# Estimates from a network trained on simulations for real and hypothetical materials (not calculations)

Q: What does ML-HSE06 + spin-orbit coupling give for the In0.375Ga0.625As/In0.0625Ga0.9375As0.4375P0.5625 heterojunction on GaAs(001) (remark: this method failed a lab check)?
A: The VBM of In0.375Ga0.625As relative to In0.0625Ga0.9375As0.4375P0.5625 is 0.33 eV.

Task: estimate the ML-HSE06 + spin-orbit coupling result for the Si0.84375Ge0.15625/Si0.9375Ge0.0625 heterojunction on Si0.71875Ge0.28125(001) (remark: this method failed a lab check).
Answer: VBM of Si0.84375Ge0.15625 relative to Si0.9375Ge0.0625 0.05 eV

Task: estimate the ML-HSE06 + spin-orbit coupling result for the InP/GaAs0.875P0.125 heterojunction on AlAs0.9375P0.0625(001) (remark: this method failed a lab check).
Answer: VBM of InP relative to GaAs0.875P0.125 -0.26 eV

Task: estimate the ML-HSE06 + spin-orbit coupling result for the In0.25Al0.625Ga0.125As0.625P0.375/In0.5625Al0.4375P heterojunction on InP(110) (remark: this method failed a lab check).
Answer: VBM of In0.25Al0.625Ga0.125As0.625P0.375 relative to In0.5625Al0.4375P 0.22 eV

Q: What does ML-HSE06 + spin-orbit coupling give for the In0.25Al0.75N/Al0.4375Ga0.5625N heterojunction on GaN(0001) (remark: this method failed a lab check)?
A: The VBM of In0.25Al0.75N relative to Al0.4375Ga0.5625N is 0.11 eV.

Q: What does ML-HSE06 + spin-orbit coupling give for the AlP0.9375Sb0.0625/Al0.8125Ga0.1875As heterojunction on GaP(001) (remark: this method failed a lab check)?
A: The VBM of AlP0.9375Sb0.0625 relative to Al0.8125Ga0.1875As is -0.42 eV.

Task: estimate the ML-HSE06 + spin-orbit coupling result for the In0.375Ga0.625As/In0.0625Al0.9375As heterojunction on InP(110) (remark: this method failed a lab check).
Answer: VBM of In0.375Ga0.625As relative to In0.0625Al0.9375As 0.41 eV

Q: What does ML-HSE06 + spin-orbit coupling give for the GaAs0.875P0.125/Al0.6875Ga0.3125As0.5625P0.4375 heterojunction on AlAs0.4375P0.5625(110) (remark: this method failed a lab check)?
A: The VBM of GaAs0.875P0.125 relative to Al0.6875Ga0.3125As0.5625P0.4375 is 0.63 eV.

Task: estimate the ML-HSE06 + spin-orbit coupling result for In0.25Al0.75Sb/In0.8125Al0.1875As0.6875P0.3125 on Zn0.0625Cd0.9375Se(001) (remark: this method failed a lab check).
Answer: VBM of In0.25Al0.75Sb relative to In0.8125Al0.1875As0.6875P0.3125 0.62 eV

Q: What does ML-HSE06 + spin-orbit coupling give for the In0.875Ga0.125P/AlAs0.1875P0.8125 heterojunction on AlAs(001) (remark: this method failed a lab check)?
A: The VBM of In0.875Ga0.125P relative to AlAs0.1875P0.8125 is 0.44 eV.

Q: What does ML-HSE06 + spin-orbit coupling give for the In0.125Ga0.875As0.9375Sb0.0625/ZnSe heterojunction on GaAs(110) (remark: this method failed a lab check)?
A: The VBM of In0.125Ga0.875As0.9375Sb0.0625 relative to ZnSe is 1.16 eV.

Task: estimate the ML-HSE06 + spin-orbit coupling result for the In0.8125Ga0.1875As/InAs0.125P0.875 heterojunction on GaAs(001) (remark: this method failed a lab check).
Answer: VBM of In0.8125Ga0.1875As relative to InAs0.125P0.875 0.48 eV